Calculated results with some random noise added

quartz (SiO₂) in #154, substitutional Hf on the Si site adjacent to substitutional S on the O site
functional: approximate HSE06 hybrid DFT
remark: the host may rearrange around Hf_Si–S_O(+2); S_O(+2) may not be converged; the host may rearrange around S_O(+2)
binding energy E_b (energy released on pairing) for Hf_{Si}⁰ + S_{O}⁺² ⇌ (Hf_{Si}-S_{O})⁺²: 2.16 eV

cubic BN in #216, substitutional C on the N site adjacent to substitutional C on the N site
functional: approximate HSE06 hybrid DFT
double acceptor level (-1/-2) above E_v: 2.18 eV

zinc-blende GaAs in F-43m, Ga vacancy
functional: approximate HSE06 hybrid DFT
remark: v_Ga can rearrange into a lower defect
double acceptor level (-1/-2) above E_v: 0.6 eV

rutile SnO₂, substitutional In on the Sn site adjacent to substitutional Sb on the Sn site
functional: approximate HSE06 hybrid DFT
binding energy E_b (energy released on pairing) for neutral pair from neutral constituents: 2.96 eV

cubic Y₂O₃ in #206, substitutional N on the O site adjacent to substitutional Si on the Y site
functional: approximate HSE06 hybrid DFT
triple donor level (+3/+2) above E_v: 1.8 eV

alpha-Al₂O₃, substitutional C on the O site adjacent to substitutional Hf on the Al site
functional: approximate HSE06 hybrid DFT
remark: C_O–Hf_Al(+5) may not be converged; C_O–Hf_Al(+4) may not be converged; the host may rearrange around C_O–Hf_Al(+4); the host may rearrange around C_O–Hf_Al(+5)
transition level (+5/+4) above E_v: 0.76 eV

orthorhombic HfO₂ in #29, substitutional Sr on the Hf site adjacent to an O vacancy
functional: approximate HSE06 hybrid DFT
double acceptor level (-1/-2) below E_c: 0.57 eV

wurtzite AlN in P63mc, Ga on Al's site next to a vacancy of N
functional: approximate HSE06 hybrid DFT
binding energy E_b (energy released on pairing) for Ga_{Al}⁰ + V_{N}⁻¹ ⇌ (Ga_{Al}-V_{N})⁻¹: 0.71 eV